A fitted model's guesses for possibly hypothetical materials (not simulated directly).

- amorphous C93H7 at 2.505 g/cm³: ML-r2SCAN+rVV10 (remark: a learned potential made the glass) Young's modulus of elasticity 368 GPa
- Ca2LaN2 in P-3m1, (0001) surface: ML-RPBE E$_{ad}$ of N using RPBE -0.14 eV
- BaLaBiNiO$_{6}$ in P1: ML-r2SCAN+U bulk elastic modulus 130 GPa
- amorphous Se27Ga13As31Te29: ML-r2SCAN+D3 (remark: a learned potential made the glass) estimated energy gap excluding band tails 1.23 eV
- LaScO$_{3}$(001) deposited on TlCl(110): ML-r2SCAN+rVV10 with HSE06 band edges VBO (LaScO$_{3}$ relative to TlCl) -0.52 eV
- β-Al$_{0.75}$Ga$_{1.25}$O$_{3}$/β-Al$_{1.25}$Ga$_{0.75}$O$_{3}$ heterojunction, coherently strained to ($\bar{2}$01)-oriented β-Al$_{1.25}$In$_{0.25}$Ga$_{0.5}$O$_{3}$: an ML model of a dielectric-dependent hybrid + spin-orbit coupling (remark: this method failed a lab check) VBO (β-Al$_{0.75}$Ga$_{1.25}$O$_{3}$ relative to β-Al$_{1.25}$Ga$_{0.75}$O$_{3}$) 0.17 eV
- BaCaO2/4H-SiC interface: ML-r2SCAN with hybrid band edges (remark: a learned potential made the glass; this method failed a lab check) conduction band offset (CBO, BaCaO$_{2}$ relative to 4H-SiC) -0.58 eV
- Zn$_{4}$PSeSBr in I$\bar{4}$: ML-r2SCAN+rVV10 bulk elastic modulus 62 GPa
- film of crystalline AuC on a-ZrO$_{2}$, with 2 interfacial O atoms per nm²: ML-r2SCAN (remark: a learned potential made the glass; this method failed a lab check) EWF 4.72 eV
- Dy$_{3}$In$_{10}$Sn$_{5}$Pd$_{3}$ in Fddd: ML-r2SCAN shear elastic modulus 26.0 GPa
- YRh/Ge(111) interface: ML-r2SCAN interface energy E$_{int}$ -0.25 J/m²
- Rh(111) on MgTiO3(10−14) (ilmenite structure): ML-r2SCAN+rVV10 (remark: this method failed a lab check) reversible work per unit area to separate the interface into two free surfaces 1.26 J/m²
- Cd$_{2}$InO in Cmcm, V$_{\mathrm{In}}$ (q = 0) center, In-rich growth conditions: ML-r2SCAN+rVV10 formation energy 0.62 eV
- amorphous Si–Sr–Mg–O (17 at.% Si, 12.9 at.% Sr, 11.6 at.% Mg and 58.5 at.% O): ML-r2SCAN (remark: a learned potential made the glass) estimated electronic band gap taking tail states into account 4.20 eV
- MnRhZrO$_{5}$ in P1, (1 1 $\bar{1}$)-oriented surface: ML-r2SCAN+U E$_{vac}$ − E$_{VBM}$ 5.41 eV
- β-Al$_{0.25}$In$_{0.5}$Ga$_{1.25}$O$_{3}$/β-Ga$_{2}$O$_{3}$ heterojunction, coherently strained to (010)-oriented β-Al$_{1.5}$In$_{0.25}$Ga$_{0.25}$O$_{3}$: an ML model of a dielectric-dependent hybrid + spin-orbit coupling (remark: this method failed a lab check) CBO (β-Ga$_{2}$O$_{3}$ relative to β-Al$_{0.25}$In$_{0.5}$Ga$_{1.25}$O$_{3}$) 0.36 eV